Machine-learning estimates, not calculations

InGaZnO4 (P2/m), Be on In's site next to O on Ga's site, an ordered alloy / ML-estimated HSE06 / binding energy of the complex (Be_In⁰ + O_Ga⁺² → (Be_In–O_Ga)⁺², > 0 is attractive): 0.74 eV
tetragonal SrTiO3 (#140), F_O–W_Ti pair / ML-estimated HSE06 / binding energy of the complex (Fermi energy at mid-gap, > 0 is attractive): -0.2 eV
baddeleyite-type HfO2, Ag_Hf–H_i pair / ML-predicted HSE06 / binding energy of the complex (Ag_Hf⁻¹ + H_i⁺¹ → (Ag_Hf–H_i)⁰, > 0 is attractive): 0.9 eV
bromellite (BeO), Fe interstitial next to the vanadium interstitial / ML-predicted HSE06 (remark: shallow levels aren't counted) / (-2/-3) charge transition level above the VBM: 9.06 eV
WSe2 (P63/mmc), Pd migration by the interstitial mechanism, bulk 2H, charge 0 / ML-predicted r2SCAN / migration barrier: 1.03 eV
wurtzite AlN, Mn_Al–W_Al pair / ML-estimated HSE06 (remark: shallow levels aren't counted) / (0/-1) charge transition level above the VBM: 4.28 eV
quartz (SiO2) (#154), Ag_Si–Sr_Si pair / estimated HSE06 (remark: shallow levels aren't counted) / (0/-1) charge transition level below the CBM: 5.77 eV
h-BN (P63/mmc), Ta on B's site next to interstitial Be / estimated HSE06 / binding energy of the complex (Ta_B⁺¹ + Be_i⁰ → (Ta_B–Be_i)⁺¹, > 0 is attractive): 2.59 eV